Learned estimates of DFT results for materials that may not exist:

When Bi₂TmO₄Cl in P4/mmm, no. 123 is calculated with ML-HSE, the high-frequency dielectric constant is 4.85.

When AgCu3Mo2Te8 in C2 is calculated with ML-r²SCAN, the bulk modulus K is 19.6 GPa.

We ran ML-r2SCAN with HSE06 band edges on the NiSb₂/AlGaN₂(0001̄) interface (remark: this method failed a lab check) and found that its electron injection barrier is 2.21 eV.

When CoV on a-Al₂O₃, with 2 O/nm² at the interface is calculated with ML-r²SCAN (remark: a learned potential made the glass; this method failed a lab check), the metal gate effective work function is 4.21 eV.

We ran ML-r²SCAN on CoC₆N₆H₃ in P3̄1m, no. 162 and found that its effective hole mass is 5.9 m0.

When two-layer CdTl₂Te₄ is calculated with ML-r2SCAN+rVV10 (remark: this method failed a lab check), the work of separation W_sep is 0.321 J m-2.

When Pd(001) bonded to N-terminated antiperovskite-structured Ti₃AlN(111) is calculated with ML-r2SCAN+rVV10 (remark: this method failed a lab check), the W_sep is 4.43 J m-2.

We ran ML-r²SCAN on TmRh4B4 in P42/nmc and found that its plasma energy is 3.70 eV.

When the interface of β-Al₀.₇₅Ga₁.₂₅O₃ with β-Al₀.₇₅In₀.₂₅GaO₃, (2̄01) orientation, at the in-plane lattice constant of β-Al₁.₂₅In₀.₅Ga₀.₂₅O₃ is calculated with an ML model of a dielectric-dependent hybrid+SOC (remark: this method failed a lab check), the valence band lineup (β-Al₀.₇₅Ga₁.₂₅O₃ measured from β-Al₀.₇₅In₀.₂₅GaO₃) is -0.13 eV.

When CaFe3S5 in Cmcm is calculated with ML-r2SCAN+U (remark: without LO-TO splitting), the maximum zone-center phonon frequency (no LO-TO splitting) is 388 cm-1.

We ran ML-r2SCAN+rVV10 on Ti₂HgSe₄ in C2/m, no. 12 and found that its formation energy from the elements is -1.07 eV atom⁻¹.

When Br₃F₅ in Cm, no. 8 is calculated with ML-r2SCAN+rVV10, the formation energy from the elements is -0.75 eV atom⁻¹.

When amorphous Nb96Ga4 oxide is calculated with ML-r2SCAN+rVV10 (remark: a learned potential made the glass), the mass per unit volume is 4.12 g/cm³.

When SrMg₂As₂(0001) covered by TiGe₂(010) is calculated with ML-r2SCAN+rVV10 with HSE06 band edges (remark: this method failed a lab check), the electron injection barrier is 0.97 eV.

When Ga₃S₇ in R3̄m, no. 166 is calculated with ML-r2SCAN+rVV10, the formation energy from the elements is -0.40 eV atom⁻¹.

When Ga on As's site in GaAs in F-43m is calculated with ML-r2SCAN with HSE06 band edges (remark: further charges may be stable), the trap level E_t − E_v (0/1−) is 0.41 eV.